Estimates for ideal, clean interfaces

tetragonal InGaAs2 (001) [zincblende (100)]/tetragonal ZnSiAs2 (101) interface by ML-r2SCAN+rVV10 => work of separation 1.27 J/m²
Pnma NaMgF3(001) on F-43m ZnTe(110) by ML-r2SCAN+rVV10 => work of separation 0.27 J/m²
tetragonal HfO2 (101)/hexagonal CaAgAs (0001) interface by ML-r2SCAN+rVV10 => work of separation 0.96 J/m²
Fe (110) on a rock salt-structured TaC (110) substrate by ML-r2SCAN+rVV10 (remark: this method has passed no lab check, and failed one on pairs that react) => work of separation 4.74 J/m²
tetragonal MoSi2 (101)/monoclinic As2Te3 (100) interface by ML-r2SCAN+rVV10 (remark: this method failed a lab check: work of separation) => work of separation 1.34 J/m²
orthorhombic VB (111)/β-W (100) interface by ML-r2SCAN+rVV10 => work of separation 5.73 J/m²
trigonal CaMg2As2 (0001)/chalcopyrite CaGeN2 (110) interface by ML-r2SCAN+rVV10 => work of separation 1.26 J/m²
tetragonal NbP (001)/tetragonal Nb21S8 (100) interface by ML-r2SCAN+rVV10 => work of separation 4.18 J/m²